Properties predicted by machine learning for known or invented materials (not first-principles results)

Vacancy-mediated Ba self-diffusion in BaB2 (Pnma, #62) (path: the easiest) was studied in ML-r2SCAN on a learned potential's paths, where its migration barrier equals 0.7 eV. Within ML-r2SCAN with HSE06 band edges, the H interstitial (H_i) in Ba3In2O6 (I4/mmm, #139) (in the growth that favours it most) (remark: further charges may be stable) is found to have a formation energy with Fermi level in mid gap of 0.0 eV.